These calculated values have been blurred a little, so none is exact.

The free energy of segregation to grain boundaries that approximate r²SCAN assigns to Bi in W at 600 K is about -2.46 eV.
What does approximate r²SCAN give for the free energy of segregation to grain boundaries of the Ru(Ba) alloy at 850 K? -1.3 eV.
With approximate r²SCAN, the free energy of segregation to grain boundaries for the Ca impurity in HCP Co at T = 450 K is about -1.80 eV.
With approximate r²SCAN, the free energy of segregation to grain boundaries for the Ag(H) alloy at 400 K is about -0.07 eV.
Approximate r²SCAN puts the free energy of segregation to grain boundaries for K in hcp Co at 800 K at -1.55 eV.
For the free energy of segregation to grain boundaries for the Ni impurity in HCP Co at T = 700 K, the approximate r²SCAN value is -0.02 eV.
The free energy of segregation to grain boundaries that approximate r²SCAN assigns to the Cu(La) alloy at 900 K is -1.73 eV.
Approximate r²SCAN | the Ta(Y) alloy at 400 K | free energy of segregation to grain boundaries | -1.21 eV
Question: For the Rh(Ti) alloy at 400 K, what is the free energy of segregation to grain boundaries in approximate r²SCAN? Answer: 0.01 eV.
Approximate r²SCAN predicts the free energy of segregation to grain boundaries for the Al(Mg) alloy at 850 K to be about -0.30 eV.
System: the Rh(Sn) alloy at 400 K; functional: approximate r²SCAN; free energy of segregation to grain boundaries: about -0.5 eV.
For a system consisting of the Ru(Se) alloy at 550 K, the approximate r²SCAN free energy of segregation to grain boundaries is -1.45 eV.
Note on W in Co at 800 K: free energy of segregation to grain boundaries with approximate r²SCAN is -0.40 eV.
Approximate r²SCAN puts the free energy of segregation to grain boundaries for Ta in Pt at 500 K at 0.18 eV.
In this work, the free energy of segregation to grain boundaries for the Ag(Ta) alloy at 500 K at the approximate r²SCAN level is about -0.04 eV.
If you need the free energy of segregation to grain boundaries for the Ti(Zr) alloy at 550 K, approximate r²SCAN gives about -0.11 eV.
